Machine-learning estimates, not calculations

crystal & symmetry & system & theory & remark & result \\
\hline
quartz-type GeO2 & - & complex of the Ti-on-Ge substitution and a single Ca atom replacing Ge at nearest-neighbour separation & surrogate HSE06 & - & binding energy when E_F lies at the conduction band's bottom 0.17 eV \\
silicon & - & single Co interstitial adjacent to an interstitial Cr atom & surrogate HSE06 & shallow levels aren't counted & +1/0 thermodynamic level below the CBM 0 eV \\
zinc-blende GaAs & F-43m & Ni atom at an interstitial site beside Ga replacing an As atom & ML-estimated HSE06 & - & binding energy (positive if they attract) (Ga_As(-2) + Ni_i(0) → Ga_As–Ni_i(-2)) 0.47 eV \\
monoclinic ZrO2 & P21/c & N in place of one O atom next to Sn in place of one Zr atom & surrogate HSE06 & - & Fermi-level-dependent binding energy at the conduction band's bottom -0.53 eV \\
alpha-quartz SiO2 & P3221 & complex of Ga at an O site and Zr in place of one Si atom & ML-predicted HSE06 & shallow levels aren't counted & thermodynamic +3/+2 level above the valence band 1.81 eV \\
β-Si3N4 & - & vanadium diffusing interstitially, q=+3 & surrogate r2SCAN & - & migration barrier 0.71 eV \\
monoclinic HfO2 & - & As on O's site next to Mo on Hf's site & estimated HSE06 & - & binding energy for E_F pinned at the host's own trapped hole's level -3.3 eV \\
HfSiO4 & I41/amd & Mg_Hf substitutional defect in the first coordination shell of Nb at a site normally held by Hf & ML-predicted HSE06 & - & Fermi-level-dependent binding energy at the conduction band's bottom -1.03 eV \\
wurtzite BeO & - & F on O's site next to S on O's site & ML-HSE06 & shallow levels aren't counted & location of ε(+1/-1) above the valence band edge 7.49 eV \\
3C-SiC & - & nearest-neighbour pair of H on the Si sublattice and Te occupying one Si site & ML-estimated HSE06 & - & fixed-charge binding energy for H_Si(-1) + Te_Si(+2) + e⁻ → H_Si–Te_Si(0) 1.88 eV \\
Al2O3 & R-3c & Cl interstitial, q = +3, corundum & ML-estimated r2SCAN & - & kinetic barrier to long-range diffusion 2.63 eV \\
bulk 2H-WS2 & - & Se on S's site next to interstitial Be & ML-estimated HSE06 & - & binding energy (positive if they attract) (Se_S(0) + Be_i(+1) → Se_S–Be_i(+1)) -0.07 eV \\
GaN & P63mc & diffusing H interstitials with charge -1, wurtzite & ML-r2SCAN & - & rate-limiting migration barrier 1.57 eV \\
YF3 & Pnma & interstitial Ni diffusion, orthorhombic, charge +3 & surrogate r2SCAN & - & migration energy 1.9 eV \\
bixbyite Sc2O3 & - & S on O's site next to Ti on Sc's site & ML-predicted HSE06 & shallow levels aren't counted & distance of the +5/+3 level below the conduction band 4.63 eV \\
zinc-blende ZnSe & F-43m & C on Se's site next to Si on Se's site & ML-predicted HSE06 & - & neutral complex dissociation energy 1.45 eV \\
cubic GaP & - & Lu atom occupying a Ga site beside Li on the Ga site & surrogate HSE06 & shallow levels aren't counted & ε(0/-1) referenced to the valence band edge 0.23 eV \\
SiGe, ordered as zinc blende (the real alloy is random) & - & I-on-Ge substitution and the Pd_Ge substitutional defect on neighbouring sites & estimated HSE06 & - & binding energy (positive if they attract) (I_Ge(+1) + Pd_Ge(-2) → I_Ge–Pd_Ge(-1)) 0.97 eV \\
zinc-blende ZnTe & - & C on Zn's site next to Hf on Zn's site & ML-HSE06 & - & binding energy (positive if they attract) (C_Zn(+2) + Hf_Zn(+2) → C_Zn–Hf_Zn(+4)) -0.85 eV \\
bixbyite In2O3 & Ia-3 & nearest-neighbour pair of one Li atom in an interstitial position and Ca on the In sublattice & estimated HSE06 & - & stabilization energy of the pair in Ca_In(-1) + Li_i(+1) → Ca_In–Li_i(0) 0.56 eV \\
wurtzite AlN & - & one As atom in place of a host N atom and the Se-on-N substitution on neighbouring sites & surrogate HSE06 & shallow levels aren't counted & transition level above valence band (+3/+2) 0.35 eV \\
CaF2 & - & Te_i(0), fluorite-type & ML-estimated r2SCAN & - & migration barrier 0.74 eV \\
bulk hexagonal BN & - & I occupying one N site paired with Si occupying one B site at nearest-neighbour distance & estimated HSE06 & - & binding energy for E_F pinned at the conduction band's bottom 1.43 eV \\
rutile SnO2 & P42/mnm & Be on Sn's site next to a vacancy of O & estimated HSE06 & - & binding energy (positive if they attract) (Be_Sn(-1) + v_O(+2) → Be_Sn–v_O(+1)) 2.24 eV \\
InGaZnO4 & P2/m & V_Ga-O_i pair, an ordered alloy & estimated HSE06 & - & Fermi-level-dependent binding energy at mid-gap 1.65 eV \\
Cu2O & Pn-3m & In atom at an interstitial site in charge state +3, cuprite & surrogate r2SCAN & - & rate-limiting migration barrier 0.74 eV \\
NiSi2 & Fm-3m & Ni-site Fe with an adjacent Ni vacancy, fluorite-type & ML-predicted r2SCAN & - & activation energy for migration 3.88 eV \\
cubic AlAs & - & magnesium at an aluminum site beside substitutional magnesium on the aluminum sublattice & estimated HSE06 & shallow levels aren't counted & ε(0/-1) − E_V 0.01 eV \\
C & Fd-3m & Be_C-Bi_C complex & ML-HSE06 & - & binding energy (positive if they attract) (Be_C(0) + Bi_C(+1) → Be_C–Bi_C(+1)) 5.45 eV \\
MoS2 & P63/mmc & Cl interstitial with charge -1, bulk 2H & ML-r2SCAN & - & migration enthalpy 1 eV \\
germanium & - & interstitial Be next to interstitial Fe & ML-predicted HSE06 & - & binding energy associated with Be_i(0) + Fe_i(+1) → Be_i–Fe_i(+1) 0.73 eV \\
HfZrO4 & Pc & Sb on Zr's site next to a vacancy of Hf, an ordered alloy & ML-HSE06 & - & binding energy of the 0 complex 0.47 eV \\